ML-r²SCAN gives a neutral Ru vacancy (V(Ru)) in Ru2Ni3 in Cmcm, orthorhombic (Ru-rich chemical potentials) an energy of formation of 1.5 eV.
ML-r²SCAN+rVV10 predicts that TiC (100) (Fm-3m)/Pt2B (10-10) (P6_3/mmc) (remark: this method failed a lab check) has a work of separation of 2.6 J m⁻².
ML-r²SCAN+rVV10 gives MgSbF5 in C2/c, monoclinic a bulk modulus B of 51 GPa.
ML-GGA-PBEsol gives Te16Pd5Pt11 in Im-3 a bulk modulus B of 109 GPa.
ML-HSE06 gives LiErSb4O12 in C2/c, monoclinic an optical dielectric constant of 3.6.
ML-r²SCAN gives Li3Nb3Mo4C20 in Amm2, orthorhombic an estimated VBM–CBM gap of 0.0 eV.
ML-r²SCAN predicts that Fe7Co7Ni8RuAu in Pmmn, orthorhombic has a Drude plasma frequency of 4.8 eV.
ML-HSE06 gives Ba3ZnPtS6 in R-3c an optical dielectric constant of 6.0.
ML-r²SCAN predicts that amorphous Ni76Si18Mo6 (remark: a learned potential made the glass) has a ρ of 8.3 g/cm^3.
ML-r²SCAN+U gives PON in Pmmn, orthorhombic (absolute temperature 300 K) a phonon thermal conductivity of the isotopically pure crystal of 70 W/m-K.
ML-r²SCAN+rVV10 predicts that CuSc2O3(TeO3) in Pbcm, orthorhombic has an estimated VBM–CBM gap of 1.3 eV.
ML-r²SCAN+rVV10 predicts that CaSnO3 (001) covered by Rh (111) (remark: this method failed a lab check) has a work of separation of 1.9 J m⁻².
ML-HSE06 predicts that the (110) surface of SnVBiO6 in P4_2nm, tetragonal (from the bulk band edges) has an ionisation energy of 7.2 eV.
ML-r²SCAN with hybrid band edges gives the interface between a-Y0.6Hf0.4O1.7 and SiGe3 (remark: a learned potential made the glass; this method failed a lab check) an electron barrier height of 2.4 eV.
ML-r²SCAN gives the (001) surface of Li3MoO4 in I-42m, tetragonal (from the bulk band edges) an ionisation energy of 3.6 eV.
ML-r²SCAN gives K4Rb2YScV4O16 in C2, monoclinic an average electron effective mass of 3 mₑ.
ML-HSE06 predicts that BaCd2V2O8 in C2/m has an optical dielectric constant of 3.7.
ML-GGA-PBEsol predicts that Nb13Rh4B22 in Pmmm, orthorhombic has an estimated VBM–CBM gap of 0.0 eV.
ML-r²SCAN predicts that the (101) surface of NaLiZnGeO4 in I-4 has an ionisation energy of 5.5 eV.
ML-r²SCAN+rVV10 gives amorphous As44Ge19S37 (remark: a learned potential made the glass) an energy of formation of -0.1 eV/atom.
ML-r²SCAN+rVV10 with HSE06 band edges gives a K vacancy (V(K)) in K3NaTe2 in Ibam, orthorhombic (remark: further charges may be stable) an acceptor level (0/-) above Ev of 0.9 eV.
ML-r²SCAN with hybrid band edges predicts that the interface between a-Si0.6B0.4O1.8 and GaSb (remark: a learned potential made the glass; this method failed a lab check) has an electron barrier height of 4.1 eV.
ML-r²SCAN+rVV10 with HSE06 band edges predicts that Fm-3m KF(100) on P213 RuGe(100) has a valence-band offset (KF minus RuGe) of -5.0 eV.
ML-r²SCAN predicts that a neutral In vacancy in Ba2In3Ga5 in P-4m2 (In-rich) has an energy of formation of 0.9 eV.
ML-HSE06 predicts that CuS in R3m, rhombohedral has an estimated VBM–CBM gap of 0.0 eV.
ML-r²SCAN, from the Fermi surface gives Mn3Ir8W in P1, triclinic an average plasma frequency ωp of 2.6 eV.
ML-r²SCAN gives Y4In2O9 in P2_1/c, monoclinic a modulus of rigidity (G) of 58 GPa.
ML-PBEsol + spin-orbit coupling gives Ag3Ge in I4/mmm, tetragonal an electron-phonon resistivity at 300 K of 12 micro-ohm cm.
ML-r²SCAN+D3 gives amorphous Ge25S6Te69 (remark: a learned potential made the glass) a ΔEf of 0.1 eV/atom.
ML-HSE06 + spin-orbit coupling predicts that Ge/In0.0625Al0.75Ga0.1875As on Si0.5Ge0.5(001) (remark: this method failed a lab check) has a conduction-band offset (In0.0625Al0.75Ga0.1875As minus Ge) of 0.0 eV.
ML-r²SCAN with HSE06 band edges predicts that Pb at an interstitial site (Pb(i)) in MgBeSn2P4 in I-4, tetragonal (in the growth regime where the defect forms most readily) (remark: further charges may be stable) has a defect formation enthalpy with the Fermi energy at midgap of 3.0 eV.
ML-r²SCAN gives Ti2Cu3 on Si(110) an interfacial energy γ of -0.3 J m⁻².